Machine-learning estimates, not calculations

[ML-estimated HSE06] θ-aluminum oxide, barium–hafnium complex (Ba_Al–Hf_Al) (remark: shallow levels aren't counted): transition level below conduction band (0/-1) = 0.54 eV
[surrogate HSE06] zinc blende ZnS (space group F-43m), copper–vacancy complex (Cu_Zn–V_S) (remark: shallow levels aren't counted): transition level below conduction band (+1/-1) = 1.45 eV
[ML-HSE06] m-hafnia, vacancy–copper complex (V_O–Cu_i) (remark: shallow levels aren't counted): transition level below conduction band (+4/+3) = 4.16 eV
[ML-estimated HSE06] beta-Ga2O3 (space group C2/m), vacancy of Ga next to interstitial N (remark: shallow levels aren't counted): transition level below conduction band (-1/-2) = 1.48 eV